Output of a DFT surrogate for possibly hypothetical materials (not calculations).

We ran ML-HSE on the CsNb3O6(SO3)2(10-13) surface [No. 164] (from the bulk band edges) and found that its ionization potential is 7.74 eV.
When Ni2GaSi2 [No. 59] is calculated with ML-r²SCAN, the plasma frequency is 5.23 eV.
When the TbFeAl2(170) surface [No. 63] is calculated with ML-r²SCAN, the surface energy σ is 1.42 J/m².
We ran ML-HSE06 on a learned potential's paths on Sr vacancy (V_Sr) diffusion in Sr3GeO [No. 62] (ion charge: 2, path: the easiest) and found that its migration barrier is 0.50 eV.
We ran ML-r²SCAN with HSE06's shift on non-crystalline Hf0.65Ge0.19Al0.16Ox (remark: a learned potential made the glass; this method failed a lab check) and found that its predicted optical band gap (Tauc) is 5.37 eV.
When Ca2Pt2Cu [No. 71] is calculated with ML-r²SCAN, the E_form is -0.80 eV atom⁻¹.
When non-crystalline As–Te–Se (32 at.% As, 3 at.% Te and 65 at.% Se) is calculated with ML-r²SCAN+rVV10 (remark: a learned potential made the glass), the density is 4.44 g/cm3.
We ran ML-r²SCAN on MnFeCoSi [No. 216] and found that its orientation-averaged linear expansion coefficient α(300 K) is 9.2 ×10⁻⁶ K⁻¹.